1. amorphous Al2O3-TiO2-HfO2 (29.2 mol% TiO2 and 24.8 mol% HfO2, balance Al2O3): ML-r²SCAN (remark: a learned potential made the glass) dielectric constant κ (static) 14
2. amorphous As6Se90Te4: ML-r²SCAN (remark: a learned potential made the glass) dielectric constant κ (static) 9
3. amorphous Ti0.96Al0.04O1.78N0.13: ML-r²SCAN (remark: a learned potential made the glass) dielectric constant κ (static) 32
4. amorphous In58Al23Sn19 oxide: ML-r²SCAN (remark: a learned potential made the glass) dielectric constant κ (static) 14
5. amorphous Al0.69Si0.22Zr0.09O0.58N0.71: ML-r²SCAN (remark: a learned potential made the glass) dielectric constant κ (static) 11
6. amorphous Zn43Ga37Co15In5 oxide: ML-r²SCAN (remark: a learned potential made the glass) dielectric constant κ (static) 13
7. amorphous Se65Ge25Sb10: ML-r²SCAN (remark: a learned potential made the glass) dielectric constant κ (static) 11
8. amorphous Al48Te43Ta9 oxide: ML-r²SCAN (remark: a learned potential made the glass) dielectric constant κ (static) 13
9. amorphous Ta31B30Lu22Si17 oxide: ML-r²SCAN (remark: a learned potential made the glass) dielectric constant κ (static) 10
10. amorphous Si0.68Ga0.32O1.18N0.44: ML-r²SCAN (remark: a learned potential made the glass) dielectric constant κ (static) 7.0
11. amorphous SiO2-MgO-Ta2O5 (18.4 mol% MgO and 8.1 mol% Ta2O5, balance SiO2): ML-r²SCAN (remark: a learned potential made the glass) dielectric constant κ (static) 6.1
12. amorphous Si0.54Al0.24B0.22O0.73N0.7: ML-r²SCAN (remark: a learned potential made the glass) dielectric constant κ (static) 6.7
13. amorphous TiO2-SiO2-HfO2 (19 mol% SiO2 and 10 mol% HfO2, balance TiO2): ML-r²SCAN (remark: a learned potential made the glass) dielectric constant κ (static) 20
14. amorphous Zr49Sc45Lu6 oxide: ML-r²SCAN (remark: a learned potential made the glass) dielectric constant κ (static) 22
15. amorphous In41Ga28Zn20Sn11 oxide: ML-r²SCAN (remark: a learned potential made the glass) dielectric constant κ (static) 14
16. amorphous La2O3-SiO2-Al2O3-Bi2O3 (24.6 mol% La2O3, 19 mol% Al2O3 and 15.1 mol% Bi2O3, balance SiO2): ML-r²SCAN (remark: a learned potential made the glass) dielectric constant κ (static) 15